Estimated by a model fitted to DFT

YbIn (111)/ZrRu (111) junction
functional: ML-predicted r2SCAN+rVV10
work of interfacial separation: 3.36 J m⁻²

Ti$_3$Al (0001)/Na$_3$P (10-10) junction
functional: ML-predicted r2SCAN+rVV10
remark: this method failed a lab check: work of separation
work of interfacial separation: 1.34 J m⁻²

La (001) deposited on AlF$_3$ (10−10)
functional: ML-predicted r2SCAN+rVV10
remark: this method failed a lab check: a work of adhesion's change between two substrates
work of separation (WoS): 1.35 J m⁻²

YPt$_3$ (111)/BaAl$_2$O$_4$ (0001) junction
functional: ML-predicted r2SCAN+rVV10
remark: this method failed a lab check: work of separation
work of interfacial separation: 1.83 J m⁻²

Pm-3m AuZn(110) on Pm-3m HfRu(100)
functional: ML-predicted r2SCAN+rVV10
work of interfacial separation: 3.45 J m⁻²

TiAl (101) deposited on HfC (001)
functional: ML-predicted r2SCAN+rVV10
remark: this method has passed no lab check, and failed one on pairs that react
work of separation (WoS): 2.5 J m⁻²

ScNi$_2$ (100)/V$_3$Si (100) junction
functional: ML-predicted r2SCAN+rVV10
work of interfacial separation: 4.81 J m⁻²

R-3m CaGa2As2(11-20) on F-43m CdS(110)
functional: ML-predicted r2SCAN+rVV10
work of interfacial separation: 0.76 J m⁻²

Ti$_2$InN (0001)/Ga$_2$Te$_5$ (100) junction
functional: ML-predicted r2SCAN+rVV10
remark: this method failed a lab check: work of separation
work of interfacial separation: 2.71 J m⁻²

P42/nmc ZrO2(001) on Ibam Ba2ZnSb2(010)
functional: ML-predicted r2SCAN+rVV10
work of interfacial separation: 0.82 J m⁻²

F-43m BAs(110) on Fm-3m Rb2O(110)
functional: ML-predicted r2SCAN+rVV10
work of interfacial separation: 0.75 J m⁻²

Fd-3m LaMg2(111) on Fm-3m AcH2(111)
functional: ML-predicted r2SCAN+rVV10
work of interfacial separation: 1.18 J m⁻²

TaP (101)/NaF (100) junction
functional: ML-predicted r2SCAN+rVV10
remark: this method failed a lab check: work of separation
work of interfacial separation: 0.36 J m⁻²

Tl (0001) deposited on MoN (10−11)
functional: ML-predicted r2SCAN+rVV10
remark: this method has passed no lab check, and failed one on pairs that react
work of separation (WoS): 1.58 J m⁻²

LaB$_6$ (111)/FeAs$_2$ (010) junction
functional: ML-predicted r2SCAN+rVV10
remark: this method failed a lab check: work of separation
work of interfacial separation: 1.48 J m⁻²

KF (100)/Bi$_2$GeTe$_4$ (0001) junction
functional: ML-predicted r2SCAN+rVV10
work of interfacial separation: 0.21 J m⁻²